Learned estimates of DFT results (not simulated directly):

ZrTiGa10CuPt2 (#194)
functional: ML-r²SCAN
plasma frequency: 3.83 eV

MgTa22Ti8Al3Au4 (#62)
functional: ML-r²SCAN
plasma frequency: 2.20 eV

CaRhRuP2 (#119)
functional: ML-r²SCAN
plasma frequency: 3.77 eV

V12TeWC3N3 (#14)
functional: ML-r²SCAN
plasma energy in r2SCAN: 2.38 eV